Estimated by a model fitted to DFT

zinc-blende InP (F-43m), gallium replacing an indium atom next to tantalum substituting for indium by ML-estimated HSE06 → binding energy for all-neutral constituents 0 eV